Machine-learning estimates for materials that may not exist:

TiMo₅ [Cmmm, No. 65] | ML-DFT-r2SCAN | reflectance at 650 nm: 62.0 %
Na₄Si₂H [Cmmm, No. 65] | ML-DFT-r2SCAN | reflectance at 650 nm: 24.0 %
La₄FeTe₂Se [R3̄m, No. 166] | ML-r2SCAN+rVV10 | reflectance at 650 nm: 31.4 %
AgZn₂Al₆ [C2/c, No. 15] | ML-DFT-r2SCAN | reflectance at 650 nm: 84.5 %
Ca₂TiAu₃As₄ [P4̄m2, No. 115] | ML-DFT-r2SCAN | reflectance at 650 nm: 44.5 %
ScPtZn₂ [Fm3̄m, No. 225] | ML-DFT-r2SCAN | reflectance at 650 nm: 54.6 %
ScZr₁₄Ta [Amm2, No. 38] | ML-DFT-r2SCAN | reflectance at 650 nm: 60.1 %
ZrRh₂Zn₅ [I4/mmm, No. 139] | ML-DFT-r2SCAN | reflectance at 650 nm: 56.6 %
Sr₂Pd₃FeMg₄ [P4̄m2, No. 115] | ML-DFT-r2SCAN | reflectance at 650 nm: 68.6 %
Si₃ZnGa [Cmcm, No. 63] | ML-DFT-r2SCAN | reflectance at 650 nm: 44.2 %
V₄GaC₂Sn [P6̄m2, No. 187] | ML-DFT-r2SCAN | reflectance at 650 nm: 50.2 %
Sr₆Cu₁₅Si₄Sb₈ [P4/nmm, No. 129] | ML-DFT-r2SCAN | reflectance at 650 nm: 39.9 %
LiSc₂Os [Fm3̄m, No. 225] | ML-DFT-r2SCAN | reflectance at 650 nm: 49.8 %
BaHf₂Zr₂Ir₃ [C2/m, No. 12] | ML-DFT-r2SCAN | reflectance at 650 nm: 48.5 %
TiTaB₄ [I4̄m2, No. 119] | ML-DFT-r2SCAN | reflectance at 650 nm: 59.1 %
Nb2MoSe6 [C2/m] | ML-r2SCAN+rVV10 | reflectance at 650 nm: 39.4 %
La8Au2Bi [C2/m] | ML-DFT-r2SCAN | reflectance at 650 nm: 64.3 %
Ba2Ru2P2N [C2/m] | ML-DFT-r2SCAN | reflectance at 650 nm: 43.4 %
Ba2MgNbO6 [Fm-3m] | ML-DFT-r2SCAN | reflectance at 650 nm: 5.0 %
Pt3IrTe8 [C2/m] | ML-r2SCAN+rVV10 | reflectance at 650 nm: 57.5 %
Ga₂Fe₃Ge₂Pd₃Rh₂ [P2, No. 3] | ML-DFT-r2SCAN | reflectance at 650 nm: 55.5 %
CaBi2TaO8 [Cmmm] | ML-DFT-r2SCAN | reflectance at 650 nm: 14.2 %
Tl₈GeAs₃Se₄ [R3̄m, No. 166] | ML-DFT-r2SCAN | reflectance at 650 nm: 51.2 %
Zr₂Ti₃NiTeF₄ [R3m, No. 160] | ML-DFT-r2SCAN | reflectance at 650 nm: 43.2 %